# Neural-network predictions for real and hypothetical materials (not simulated directly)

Crystal & Space group & System & Theory & Remark & Result \\
\hline
Cr2 Ga3 Ge1 Mn5 & #216 & - & ML-LDA & - & shear modulus 78 GPa \\
CrSi4Ni18Ru & P4/mmm & - & ML-r2SCAN & - & bulk modulus 229 GPa \\
La20 O42 Sr9 Zn3 & #42 & - & ML-HSE06 & - & electronic permittivity 3.71 \\
As5 Ga1 La3 Ti2 & #28 & - & ML-r2SCAN+rVV10 & - & bulk modulus 83 GPa \\
Na1 O3 Pb1 & #148 & (0001) face, from the bulk band edges & ML-HSE06 & - & ionization potential 6.45 eV \\
amorphous Ga40In37Zn18Co5 oxide & - & - & ML-r2SCAN+rVV10 & a learned potential made the glass & formation energy -1.85 eV/atom \\
C1 Mg1 Sc2 Zr1 & #74 & - & ML-r2SCAN & - & plasma frequency 2.24 eV \\
Ag6In5Ga & Immm & (010) surface & ML-r2SCAN & - & surface energy 0.54 J/m² \\
N4 Ta2 Zn1 & #63 & - & ML-HSE06 & - & electronic permittivity 9.8 \\
NbNiOs & Pnma & (101) surface & ML-r2SCAN & - & work function 4.39 eV \\
amorphous As52Sb14Si34 & - & - & ML-r2SCAN with HSE06's shift & a learned potential made the glass; this method failed a lab check & estimated Tauc gap 0.83 eV \\
ZrN(100)/ML MoSe2 junction & - & - & ML-r2SCAN+rVV10 with HSE06 band edges & this method failed a lab check & electron barrier 0.33 eV \\
melt-quenched amorphous Zn0.75Sn0.15Ga0.1O1.2 & - & - & ML-r2SCAN+rVV10 & a learned potential made the glass & Young's modulus 102 GPa \\
N15 Ta1 Ti15 V2 & #156 & neutral nitrogen monovacancy (v_N), N-rich & ML-r2SCAN & - & formation energy 2.32 eV \\
melt-quenched amorphous Lu0.51Sn0.11Ca0.11S0.27 & - & - & ML-r2SCAN+rVV10 & a learned potential made the glass & Young's modulus 64 GPa \\
BaO(100) deposited on Sr3SiO5(101) & - & - & ML-r2SCAN+rVV10 with HSE06 band edges & - & valence offset (film less substrate) 0.74 eV \\
melt-quenched amorphous Li0.46Sn0.16Ga0.14Se0.24 & - & - & ML-r2SCAN & a learned potential made the glass & static dielectric constant 18.0 \\
melt-quenched amorphous As0.35Sb0.16Te0.28Se0.21 & - & - & ML-r2SCAN+rVV10 & a learned potential made the glass & formation energy 0.02 eV/atom \\
amorphous La0.8Al0.2O1.5 on AlGaAs2 & - & - & ML-r2SCAN with hybrid band edges & a learned potential made the glass; this method failed a lab check & electron barrier 1.48 eV \\
Al1 In1 N4 Zn3 & #1 & - & ML-r2SCAN & - & shear modulus 78 GPa \\
Ca2 Mg1 O3 & #164 & - & ML-HSE06 with spin-orbit coupling where it matters, over all directions & - & mean electron effective mass 0.63 electron masses \\
Al with P in solid solution (550 K) & - & - & ML-r2SCAN & - & free energy of segregation to grain boundaries -0.59 eV \\
Cu1 Hg1 Po2 & #166 & (11-23) face & ML-r2SCAN & - & adsorption energy of H by r2SCAN 0.27 eV \\
In0.5625Ga0.4375As/In0.125Al0.625Ga0.25As0.5Sb0.5 heterojunction on InP(001) & - & - & ML-HSE06 + SOC & this method failed a lab check & hole barrier from the first layer into the second -0.15 eV \\